Surrogate-model predictions

{"compound": "CuAl2(110)/CuInO2(01-12) junction", "method": "surrogate r²SCAN+rVV10", "remark": "this method failed a lab check: work of separation", "ideal work of separation [J/m2]": 1.48}
{"compound": "Bi(0001) bonded to WB(110) (α-MoB structure)", "method": "surrogate r²SCAN+rVV10", "remark": "this method has passed no lab check, and failed one on pairs that react", "ideal work of separation [J/m2]": 1.02}
{"compound": "P63/mmc Pt2Si3(10-10) on Fd-3m ZrW2(100)", "method": "surrogate r²SCAN+rVV10", "ideal work of separation [J/m2]": 4.79}
{"compound": "NbTe2(10-1)/Si2N2O(100) junction", "method": "surrogate r²SCAN+rVV10", "remark": "this method failed a lab check: work of separation", "ideal work of separation [J/m2]": 0.98}